Properties predicted by machine learning for known or invented materials:

RbNdP4O12 (100) surface [P21/c], from the bulk band edges by ML-HSE06 (remark: 4f levels left out) -> ionization potential 8.62 eV